Y2LiBi2Te in P63/mmc, (20-21) surface; ML-DFT-r2SCAN; work function Φ 3.9 eV
In0.625Al0.1875Ga0.1875As/In0.8125Al0.0625Ga0.125As heterojunction, strained to InP (001); ML-HSE06+SOC (remark: this method failed a lab check); valence band offset (In0.625Al0.1875Ga0.1875As relative to In0.8125Al0.0625Ga0.125As) -0.1 eV
amorphous ZrO2-Ta2O5 (molar ratio 84.4:15.6); ML-r²SCAN+rVV10 (remark: a learned potential made the glass); material density 6.3 g/cm^3
amorphous Al2O3-SiO2-Ta2O5-Sc2O3 (molar ratio 26.2:46.2:22.3:5.4); an ML model of a learned potential; mass density ρ_m 4.1 g/cm^3
potassium(110) on top of calcium fluoride (110); ML-r²SCAN+rVV10 with HSE06 band edges; Schottky barrier to the conduction band 2.0 eV
Ho6Ni2Sn in Immm, no. 71; ML-DFT-r2SCAN (remark: 4f levels left out); predicted band gap 0.0 eV
Al0.4375In0.5625As/aluminum antimonide heterojunction, strained to InAs (001); ML-HSE06+SOC (remark: this method failed a lab check); conduction band offset (AlSb relative to In0.5625Al0.4375As) 0.8 eV
amorphous Zn52Ge23W15Sn10 oxide; ML-r²SCAN with HSE06's shift (remark: a learned potential made the glass; this method failed a lab check); predicted Tauc optical gap 3.7 eV
Ga5Si2B in I4/mcm, no. 140, boron–silicon anti-site defect pair, charge: 0; ML-DFT-r2SCAN; ΔE for site exchange of a nearby atom pair 0.6 eV
MgCo4Ir in R-3m; ML-DFT-r2SCAN; plasma frequency ω_p 4.8 eV
La3Mg4 in R-3; ML-DFT-r2SCAN; plasma energy ħω_p (r2SCAN) 2.2 eV
Yb on ZnTe(110); ML-DFT-r2SCAN; interfacial energy -3.3 J/m^2
BaCu2GePS in Cmmm, no. 65; ML-DFT-r2SCAN; plasma frequency ω_p 3.8 eV
CuAu3(100) on a lead selenide (100) substrate; ML-r²SCAN+rVV10 with HSE06 band edges (remark: this method failed a lab check); Schottky barrier to the conduction band -0.2 eV
Ta5Ge3(211) on a calcium selenide (100) substrate, lattice match 2; ML-r²SCAN+rVV10 with HSE06 band edges (remark: this method failed a lab check); Schottky barrier to the conduction band 0.7 eV
R-3m KYS2(10-14) on Fm-3m TaC(100); ML-r²SCAN+rVV10 (remark: this method failed a lab check); interfacial work of separation 0.8 J/m^2